Estimates, from a fitted model

ML-estimated volume per atom [Å³/atom]:
Tb₂Tl₂I | 29
Mg₂OsH₄ | 10.1
BrN₂O | 19.7
Na₃GaB₂O₆ | 11.3
SeH₈Sr₄O₂F₄ | 13.3
Cs₀.₀₈Rb₀.₉₂F | 23
EuCO₂ | 14.7
Hf₂Al₃Pd | 17.0
YMnB4 (Pbam) | 9.7
BaIO₃F | 17.9
CaH₇C₃NO₆ | 9.9
Mn₄As₃ (I4̄3d) | 16.1
K₂Cr₂AsAgO₁₀ | 15.7
LiCoAl₂F₉ (C222₁) | 11.1
InTeH₄C₂O₈ | 11.6
Mo3H2OBr12 | 26
Ba₂La₄CuNiO₁₀ | 14.7
Tl2H4Pt(N2O5)2 | 12.8
ZrGeMo | 17.3
Ni2SeO3F2 | 11.8
BaHf4FeN7 | 13.3
SnAl₂O₄Br₂ | 17.7
SnCeO | 22
Ba₂AsI | 41